Approximate values from a learned model for materials that may not exist (not simulated directly).

According to ML-r2SCAN meta-GGA, Ir9HgSn8Te2 (P-3m1) has a daylight transmission at 10 nm thickness of 31 %.
According to ML-r2SCAN meta-GGA, Zn<sub>4</sub>Fe<sub>3</sub>Pd (P4/mmm) has a daylight transmission at 10 nm thickness of 28 %.
At the ML-r2SCAN meta-GGA level, SrNiSi (P2<sub>1</sub>/c) shows a daylight transmission at 10 nm thickness of 35 %.
At the ML-r2SCAN meta-GGA level, Mg2Cu6SnPd5 (C2/m) shows a daylight transmission at 10 nm thickness of 35 %.
According to ML-r2SCAN meta-GGA, Sc2Cu4Zn3 (C2/m) has a daylight transmission at 10 nm thickness of 34 %.
According to ML-r2SCAN meta-GGA, Sc<sub>2</sub>MgPd<sub>3</sub> (P4/mmm) has a daylight transmission at 10 nm thickness of 51 %.
According to ML-r2SCAN+rVV10, La<sub>4</sub>FePS<sub>2</sub> (P2/m) has a daylight transmission at 10 nm thickness of 50 %.
According to ML-r2SCAN meta-GGA, La<sub>2</sub>Ni<sub>3</sub>AuZn<sub>4</sub> (P-4m2) has a daylight transmission at 10 nm thickness of 25 %.
According to ML-r2SCAN meta-GGA, La<sub>3</sub>MgZn<sub>2</sub> (P4/mmm) has a daylight transmission at 10 nm thickness of 24 %.
At the ML-r2SCAN meta-GGA level, Ta4Nb5V2Ge5B3 (R-3m) shows a daylight transmission at 10 nm thickness of 22 %.
At the ML-r2SCAN meta-GGA level, Sr<sub>4</sub>Sc<sub>7</sub>PtRh<sub>6</sub>W<sub>2</sub> (P-31m) shows a daylight transmission at 10 nm thickness of 30 %.
At the ML-r2SCAN meta-GGA level, Sc<sub>4</sub>La<sub>2</sub>AuZn (R-3m) shows a daylight transmission at 10 nm thickness of 25 %.
At the ML-r2SCAN meta-GGA level, Sr<sub>3</sub>Al<sub>2</sub>As<sub>2</sub> (Immm) shows a daylight transmission at 10 nm thickness of 42 %.
At the ML-r2SCAN meta-GGA level, SnTaW<sub>3</sub> (Cm) shows a daylight transmission at 10 nm thickness of 17 %.
According to ML-r2SCAN meta-GGA, Sc4IrBi2 (I4/mcm) has a daylight transmission at 10 nm thickness of 27 %.
At the ML-r2SCAN meta-GGA level, Rh4Pd (P63/m) shows a daylight transmission at 10 nm thickness of 11 %.
According to ML-r2SCAN meta-GGA, BaMgPt<sub>2</sub>Ga (I-4m2) has a daylight transmission at 10 nm thickness of 39 %.
At the ML-r2SCAN meta-GGA level, BaPdSn (P6/mmm) shows a daylight transmission at 10 nm thickness of 50 %.
At the ML-r2SCAN meta-GGA level, Fe2ZrPt3 (Cmmm) shows a daylight transmission at 10 nm thickness of 17 %.
At the ML-r2SCAN meta-GGA level, TlIr<sub>3</sub>Pd<sub>11</sub>Pt<sub>2</sub> (P-3m1) shows a daylight transmission at 10 nm thickness of 19 %.
According to ML-r2SCAN meta-GGA, Ni<sub>4</sub>Rh<sub>4</sub>Ga (I4/mmm) has a daylight transmission at 10 nm thickness of 16 %.
According to ML-r2SCAN meta-GGA, TaTi<sub>16</sub>N<sub>14</sub> (Immm) has a daylight transmission at 10 nm thickness of 30 %.
According to ML-r2SCAN meta-GGA, CaNiPt4 (P-6m2) has a daylight transmission at 10 nm thickness of 22 %.
At the ML-r2SCAN meta-GGA level, Sc3Nb3Co8Ge2As9 (Pnma) shows a daylight transmission at 10 nm thickness of 23 %.
According to ML-r2SCAN meta-GGA, TiNi2Al5 (Immm) has a daylight transmission at 10 nm thickness of 21 %.
According to ML-r2SCAN meta-GGA, NiInTaTe3 (P-6m2) has a daylight transmission at 10 nm thickness of 31 %.
According to ML-r2SCAN meta-GGA, Mg<sub>6</sub>TlSi (Amm2) has a daylight transmission at 10 nm thickness of 13 %.
According to ML-r2SCAN meta-GGA, V<sub>2</sub>Rh<sub>3</sub>Pt<sub>3</sub> (P-6m2) has a daylight transmission at 10 nm thickness of 7.0 %.
According to ML-r2SCAN meta-GGA, La2Mn2GaFe5Si6 (R-3m) has a daylight transmission at 10 nm thickness of 27 %.
At the ML-r2SCAN meta-GGA level, MgTi<sub>9</sub>Mn<sub>12</sub>Al<sub>2</sub> (R-3m) shows a daylight transmission at 10 nm thickness of 25 %.
According to ML-r2SCAN meta-GGA, Sr<sub>2</sub>RhAgC (P4/mmm) has a daylight transmission at 10 nm thickness of 38 %.
According to ML-r2SCAN meta-GGA, Hf<sub>2</sub>MoSn (P4/mmm) has a daylight transmission at 10 nm thickness of 18 %.